ML-r2SCAN+rVV10 predicts that orthorhombic BaSc2Se4(100) surface (Pnma) has a VBM depth below vacuum of 4.4 eV.
ML-DFT (r2SCAN) gives monoclinic BiGa2Al2Sb5(20-1) surface (C2) a VBM depth below vacuum of 4.7 eV.
ML-DFT (r2SCAN) predicts that the (11-22) surface of MgTa2O6 (P-31m) has a VBM depth below vacuum of 7.7 eV.
ML-DFT (r2SCAN) gives hexagonal MnTe(10-11) surface (P63mc) a VBM depth below vacuum of 5.6 eV.
ML-DFT (r2SCAN) predicts that trigonal KCrOS(10-10) surface (P-3m1) has a VBM depth below vacuum of 3.3 eV.
ML-DFT (r2SCAN) predicts that the (11-2) surface of CaNbSbO6 (C2) has a VBM depth below vacuum of 7.2 eV.
ML-DFT (r2SCAN) gives tetragonal Cs3Hg2Br2F5(001) surface (I4/mmm) a VBM depth below vacuum of 5.9 eV.
ML-DFT (r2SCAN) predicts that rhombohedral BaSn(ScO3)2(0001) surface (R-3) has a VBM depth below vacuum of 3.8 eV.
ML-DFT (r2SCAN) gives triclinic LiSrAl3N4(102) surface (P-1) a VBM depth below vacuum of 3.3 eV.
ML-DFT (r2SCAN) predicts that triclinic ScYGaAlO6(10-1) surface (P-1) has a VBM depth below vacuum of 6.5 eV.
ML-DFT (r2SCAN) gives monoclinic Y3Bi2O5Br5(001) surface (P21/m) a VBM depth below vacuum of 7.5 eV.
ML-DFT (r2SCAN) predicts that the (100) surface of BaBeH4 (Pnma) has a VBM depth below vacuum of 5.6 eV.
ML-DFT (r2SCAN) gives the (100) surface of orthorhombic AsO(OH) (Pnma) a VBM depth below vacuum of 6.5 eV.
ML-r2SCAN+rVV10 predicts that the (010) surface of Mg2AsAlN4 (Pc) has a VBM depth below vacuum of 5.0 eV.
ML-DFT (r2SCAN) predicts that monoclinic Mg2TiSnMo2O12(010) surface (Cm) has a VBM depth below vacuum of 7.4 eV.
ML-r2SCAN+rVV10 gives orthorhombic MgSnS2(201) surface (Pnma) a VBM depth below vacuum of 5.3 eV.